# Predictions of a model fitted to DFT for real and hypothetical materials

Compound & Symmetry & System & Functional & Remark & Result \\
\hline
Lu₃O₆Sc & R3̄ & magnesium atom occupying a lutetium lattice site (MgLu), at the chemical potential limit most favorable to the defect & ML-r²SCAN with HSE06 band edges & further charges may be stable & formation energy with Fermi level in mid gap 0.16 eV \\
R3m BaTiO3(11-20) on I41/amd HfSiO4(110) & - & - & ML-r²SCAN+rVV10 with HSE06 band edges & - & valence offset (film less substrate) 0.36 eV \\
AlAsCu₂O₈Sc₂ & P2₁/c & - & ML-r²SCAN, quasi-harmonic to first order & - & mean linear thermal expansion at 300 K by r2SCAN 6.5 10⁻⁶/K \\
amorphous Sb93Al7 oxynitride with 32% N & - & - & an ML model of a learned potential & - & density 5.07 g/cm³ \\
GaGe₃InS₂Y₂ & P1 & (010) facet & ML-r²SCAN+rVV10 & - & surface energy 0.78 J/m2 \\
Ta(110) on top of BaF₂(111) (fluorite type) & - & - & ML-r²SCAN+rVV10 with HSE06 band edges & - & electron barrier 2.36 eV \\
MgSiN2 & P41212 & - & ML-r2SCAN & - & hole mass 1.92 m_e \\
ZrGe₂ on top of AlGaAs₂(001) & - & - & ML-r2SCAN & - & interface energy 0.17 J/m² \\
BaNi₂O₇Si₂ & Pmn2₁ & phosphorus atom occupying a silicon lattice site (PSi) & ML-HSE06 & further charges may be stable & transition level above valence band (+1/0) 4.14 eV \\
amorphous GaYO3 on AlGaAs2 & - & - & ML-r²SCAN with hybrid band edges & a learned potential made the glass; this method failed a lab check & electron barrier 0.37 eV \\
AlGaP (25% Al)/Mg₀.₃₁₂₅Cd₀.₁₂₅Zn₀.₅₆₂₅O, coherently strained to (101̄0)-oriented Cd₀.₂₅Zn₀.₇₅O & - & - & ML-HSE06 + spin-orbit coupling & this method failed a lab check & electron barrier from the first layer into the second -0.13 eV \\
SrF2 & Fm-3m & (111) surface & ML-r²SCAN+rVV10 & - & ionization energy 8.19 eV \\
LaLiPd₄ & Cmcm & - & ML-r2SCAN & - & plasma frequency 3.25 eV \\
LiO₁₂P₄Sm & C2/c & (110) facet & an ML model of the study of adsorption in HSE06 (starting from r²SCAN's structures) & - & adsorption energy of H by HSE06 1.57 eV \\
RuAl(110) on top of CuAlO₂(011̄2) (delafossite type) & - & - & ML-r²SCAN+rVV10 & this method failed a lab check & work of separation 1.56 J/m² \\
O₆TeZn₃ & P2₁/c & - & ML-r2SCAN & - & bulk modulus 164 GPa \\
N₂Nb₂U & P3̄m1 & neutral vacant nitrogen site (VN), in the nitrogen-rich limit & ML-r²SCAN+D4 & - & formation energy 3.69 eV \\
Ga₄O₁₁V₂ & P1̄ & - & ML-HSE06 & - & electronic permittivity 3.74 \\
amorphous Sb21Pb21S55Se3 & - & - & ML-r²SCAN+rVV10 & a learned potential made the glass & Young's modulus 22.0 GPa \\
GeSSe₁₀Sn₆ & P3̄ & temperature: 300 & ML-r²SCAN+rVV10 & - & mean lattice thermal conductivity with one isotope of each element at 300 K by the Boltzmann equation in r2SCAN 0.72 W/(m K) \\
Co₆Nb₄O₂₁Ta₂ & P1̄ & - & ML-r²SCAN+rVV10 & - & estimated band gap 1.08 eV \\
SrSn10Pb3S2O32 & I-4 & - & ML-HSE06 & - & estimated band gap 2.78 eV \\
Ba₂NiO₆RuSr & R3m & for T = 300 K & ML-r²SCAN+U & - & isotopically pure lattice thermal conductivity 2.43 W/(m K) \\
Ba₃CoO₉Ru₂ & P3̄1m & - & ML-r²SCAN+U & - & hole mass 6.5 m_e \\
KBr(100) (Fm3̄m)/AlGaN₂(100) (Pmc2₁) [wurtzite (11-20)] junction & - & - & ML-r²SCAN+rVV10 with HSE06 band edges & - & valence offset (film less substrate) -1.51 eV \\
Te-As-Si glass (18 at.% As and 9 at.% Si, balance Te) & - & - & ML-r²SCAN+D3 & a learned potential made the glass & formation energy 0.09 eV/atom \\
AgLa₂Pt & Pmc2₁ & neutral vacant silver site (VAg), in the silver-rich limit & ML-r2SCAN & - & formation energy 0.89 eV \\
Ir₂SiTe & P2₁/m & neutral vacant tellurium site (VTe), in the tellurium-rich limit & ML-r2SCAN & - & formation energy 2.04 eV \\
MgP₂ & Cmcm & neutral vacant magnesium site (VMg), in the magnesium-rich limit & ML-r²SCAN+rVV10 & - & formation energy 2.90 eV \\
La2As3Sn2 & C2/m & - & ML-r2SCAN & - & shear modulus 30.3 GPa \\
amorphous Fe73Ca14Sr7Al6 oxynitride with 62% N & - & - & ML-r²SCAN+rVV10 & a learned potential made the glass & formation energy -1.04 eV/atom \\
YZr6RuRh4 & Pmmn & - & ML-HSE06 & - & estimated band gap 0.00 eV \\